Estimates, from a fitted model

Columns: ML-estimated bandgap [eV]; ML-estimated thermal conductivity [W m⁻¹ K⁻¹]; ML-estimated mean atomic volume [Å³]
Rb4SiSe4 | 2.83 0.60 35.1
CdFe₂S₃ | 0.99 2.86 20.2
Cm Ba5Bi3O9F | 3.06 0.88 20.4
CsSn₀.₉₅Ge₀.₀₅Br₃ | 1.79 0.51 38.5
EuBiPtS2F5 | 1.73 1.38 17.18
HoPO | 0.97 4.06 15.90
I4/mmm Cs2.55Rb0.45Cd2Cl7 | 4.76 0.76 30.7
ZnB2S6 | 2.97 3.67 19.36
MgWS₄ | 2.05 2.60 21.8
Ca3Sn2(GeO4)3 | 4.29 3.56 12.72
RbBr₀.₀₆Cl₀.₉₄ (Fm-3m, no. 225) | 8.01 2.13 36.2
K₂AuSbS₄ | 2.05 0.73 27.5
Pt0.75Zr0.25Se2 | 0.81 3.84 21.5
VAl(SeO₄)₂ (P2₁/c, no. 14) | 2.77 2.27 12.89
Tl₃Zn₂Cu₃Bi₃Se₁₁ | 0.79 0.489 25.5
NaMgS₃As (P2₁/c, no. 14) | 2.60 1.15 22.0
Sr2ZnSeO6 | 3.85 2.44 12.02
GeK₂Te₃ | 1.15 0.78 36.9
Pnma Mo0.98W0.02O2 | 1.06 15.6 10.94
K₂SiSe₃ | 2.75 0.94 30.7
RbPr₂Ag₃S₅ | 2.15 0.69 24.1
ZnEuPO | 1.20 2.87 17.88
AlSbCl₆ | 3.92 0.70 29.6
Ga1.9Al0.1S3 | 3.10 2.20 21.5
Al₀.₉₂Ga₀.₀₈Sb₀.₄₄As₀.₅₆ | 1.60 11.0 25.3
Na0.5GePb1.65Sn0.1S4 | 2.01 0.58 24.6
GeHg₄Se₆ | 0.95 0.58 26.4
LuGa3Si3 | 0.32 18.7 19.71
Tl₂Li₄S₃ | 2.41 1.30 20.0
Ru₀.₇₅Rh₀.₂₅FS | 0.74 4.03 14.27
Rb2Sc2Ag6S7 | 1.83 0.436 23.3
HfS₁.₂Te₀.₈ | 0.90 3.43 25.5